Machine-learned estimates follow: all values approximate what the named method would give, and none is a calculation or measurement. Some random noise has been added.

When the interface between Re(0001) and X1 oxyorthosilicate-type La2SiO5(-101) containing N at a coverage of 0.55 ML (remark: not checked against measurements) is treated with ML-predicted r2SCAN, the work of separation is about 0.6 J/m2.
Within ML-predicted HSE06, the pair binding energy (energy of the isolated neutral defects minus that of the neutral pair) for In at a site normally held by Ge and substitutional Mn on the Ge site in adjacent positions in the SiGe lattice comes to 0.38 eV.
If ML-predicted HSE06 is used for a pair of adjacent defects in LaAlO3 comprising Cl substituting for O and a vacancy left by a missing Al atom, the resulting association energy (energy released on pairing, with all species neutral) is 6.03 eV.
For a complex of a single Mn interstitial and Cu on the Si sublattice at nearest-neighbour separation in silicon, ML-predicted HSE06 gives the binding energy (drop in energy from two distant neutral defects to one neutral pair) as about 2.3 eV.
The short answer is that the ML-predicted r2SCAN relaxed work of separation (cost per unit area of detaching the film, with the impurity on the more favourable face) for Au(111) bonded to C40-type NbSi2(11-21) with 7.8e14 Ti atoms per square centimetre in between (remark: not checked against measurements) is 3.2 J/m².
For Mg on a host lattice site where Pt2Ge meets Si(111) (remark: an idealized interface), the ML-predicted r2SCAN segregation energy (best interface site versus semiconductor bulk, negative values favour pile-up) is -3.0 eV.
The predicted minimum segregation energy (interface minus semiconductor interior, at the most favourable site) for the LaIr5 (relaxed from COD 1523280)/Si(111) interface with substitutional Ge (remark: an idealized interface), using ML-predicted r2SCAN, is -0.11 eV.
Note on Ti-ended 211 MAX-type Ti2AlN(0001) covered first with 6.5e14 atoms/cm² of S and then with Ta(110) (remark: not checked against measurements): interfacial work of separation (both surfaces relaxed, impurity retained by the one that binds it more strongly) with ML-predicted r2SCAN is 2.3 J/m2.
Within the ML-predicted HSE06 approximation, the cluster binding energy (isolated neutral vacancy and dopants minus the neutral cluster) for the vacancy-centred S3BiV cluster in silicon takes the value 10.3 eV.
The ML-predicted HSE06 prediction for the pair dissociation energy (energy needed to split the neutral pair into isolated neutral defects) of one Ni atom in place of a host Ge atom immediately neighbouring a single H atom replacing Si in SiGe, ordered as zinc blende (the real alloy is random) is about 1.24 eV.
ML-predicted r2SCAN energy of segregation (dopant at the optimal interface site minus dopant in the semiconductor) for amorphous Ga2O3 on Si3Ge(001) with As substituting for Si at the interface (remark: an idealized interface; a learned potential made the glass): -0.5 eV.
The ML-predicted HSE06 result for the neutral complex binding energy of a single Si vacancy directly beside Cu occupying one Si site in SiGe is 1.1 eV.
For TiN(001) bonded to HfSi(111) (FeB structure) with B at 6.2 atoms per nm² in between (remark: this method has passed no lab check, and failed one on pairs that react), the ML-predicted r2SCAN+rVV10 work of separation (relaxed separated slabs minus the joined interface, per unit area, with the impurity on its preferred side) is about 2.7 J/m2.
